Machine-learning estimates, not calculations

Compound; Theory; Remark; Work per unit area to separate the interface into two free surfaces [J m⁻²]
Pm-3m ZrRh3(111) on P-3m1 TiTe2(0001); ML-estimated r2SCAN+rVV10; -; 1.91
Fm-3m Rh(110) on I-42d CuBSe2(101); ML-estimated r2SCAN+rVV10; this method failed a lab check: work of separation; 2.58
R-3c Cr2O3(01-12) on Pmc21 AlGaN2(100) [wurtzite (11-20)]; ML-estimated r2SCAN+rVV10; -; 3.7
Na3OCl (110) with a TaNi3 (010) overlayer; ML-estimated r2SCAN+rVV10; this method failed a lab check: work of separation; 1.49
RuB2 (100) with a HfIr3 (111) overlayer; ML-estimated r2SCAN+rVV10; -; 4.75
Fm-3m La(100) on Pm-3m ScAl3(100); ML-estimated r2SCAN+rVV10; -; 2.41
CdO (100) with a TaS3 (10-2) overlayer; ML-estimated r2SCAN+rVV10; this method failed a lab check: work of separation; 0.38
YSe (100) with an Ir2P (110) overlayer; ML-estimated r2SCAN+rVV10; -; 2.55
rhombohedral GeTe (11-20) with a BiInO3 (010) overlayer; ML-estimated r2SCAN+rVV10; -; 0.61
NaCl (110) with a Li2Te (111) overlayer; ML-estimated r2SCAN+rVV10; -; 0.4
P63/mmc AlTi4N3(0001) on P63/mmc Re(10-11); ML-estimated r2SCAN+rVV10; -; 6.01
FeSi (100) with a tetragonal PbTiO3 (100) overlayer; ML-estimated r2SCAN+rVV10; -; 1.8
P-3m1 PtSe2(0001) on P63mc AlN(0001)A; ML-estimated r2SCAN+rVV10; this method failed a lab check: work of separation; 0.41
MgS (100) with a LaPt2 (100) overlayer; ML-estimated r2SCAN+rVV10; this method failed a lab check: work of separation; 1.03
BaNiF6 (10-10) with a Ni2Ge (100) overlayer; ML-estimated r2SCAN+rVV10; this method failed a lab check: work of separation; 1.26
PbBrF (001) with a XeF3 (11-1) overlayer; ML-estimated r2SCAN+rVV10; -; 0.29